Machine-learning estimates, not calculations

* monoclinic ZrO2 in P21/c, single Li atom replacing Zr in the first coordination shell of the Ag_Zr substitutional defect: ML-estimated HSE06 binding energy (positive if they attract) (Ag_Zr(-1) + Li_Zr(0) → Ag_Zr–Li_Zr(-1)) 1.16 eV
* 4H-SiC, nearest-neighbor pair of interstitial lithium and an As_Si substitution: ML-HSE06 fixed-charge binding energy (q = 0) 0.98 eV
* rock-salt MgO, Ga on O's site next to Nb on Mg's site: ML-HSE06 binding energy of the +4 complex -0.33 eV
* tetragonal SrTiO3, substitutional Ti on the Sr site as a nearest neighbour of the In-on-Sr substitution: ML-predicted HSE06 complex binding energy, In_Sr(+1) + Ti_Sr(+1) → In_Sr–Ti_Sr(+2) 0 eV
* wurtzite AlN, Ge on Al's site next to Sr on Al's site: estimated HSE06 complex binding energy with E_F at mid-gap 0.62 eV
* monoclinic HfO2, N substituting for O paired with Sc on the Hf site: ML-predicted HSE06 fixed-charge binding energy (q = +3) 1.47 eV
* alpha-Al2O3 in R-3c, Sn at a site normally held by Al and C at an interstitial site side by side: ML-HSE06 binding energy (attraction positive) for Sn_Al(+1) + C_i(-1) → Sn_Al–C_i(0) 1.29 eV
* bulk 2H-WSe2, nearest-neighbour configuration of one Ba atom in place of a host W atom and Ca on the W sublattice: ML-estimated HSE06 binding energy (attraction positive) for Ba_W(-1) + Ca_W(-1) → Ba_W–Ca_W(-2) 1.35 eV
* wurtzite ZnO, first-neighbour pair formed by K occupying one Zn site and N at a site normally held by O: ML-estimated HSE06 binding energy of the pair in charge state +3 2.87 eV
* alpha-quartz SiO2 in P3221, nearest-neighbor pair of a Cu interstitial and a Mg_Si substitution: estimated HSE06 Fermi-level-dependent binding energy at the valence band's top 0.81 eV
* c-boron nitride, vanadium at an interstitial site neighboring a boron monovacancy: ML-predicted HSE06 hybrid DFT E_b (positive if bound) for (V_B–vanadium_i)⁻¹ formed from V_B⁻² + vanadium_i⁺¹ 6.29 eV
* GaSb-I, Cu interstitial beside Y substituting for Ga: ML-estimated HSE06 binding energy with the Fermi level at the valence band's top 0.14 eV
* zinc-blende GaAs, vacancy of Ga next to interstitial Mn: ML-estimated HSE06 binding energy (positive if they attract) (Fermi level at the conduction band's bottom) 1.46 eV
* rutile germanium(IV) oxide in P4$_{2}$/mnm, complex formed by substitutional C on the Ge site and vanadium at an interstitial site: estimated DFT-HSE06 binding energy (isolated defects minus complex) for $\mathrm{C_{Ge}}^{0}$ + $\mathrm{vanadium_{i}}^{+}$ ⇌ ($\mathrm{C_{Ge}}$-$\mathrm{vanadium_{i}}$)$^{+}$ 2 eV
* rutile TiO2 in P42/mnm, Ba on Ti's site next to interstitial Fe: surrogate HSE06 stabilization energy of the pair in Ba_Ti(-1) + Fe_i(+3) → Ba_Ti–Fe_i(+2) 0.46 eV
* wurtzite GaN, Cd on Ga's site next to interstitial Fe: ML-estimated HSE06 defect-pair binding energy for Cd_Ga(-1) + Fe_i(+2) → Cd_Ga–Fe_i(+1) 1.43 eV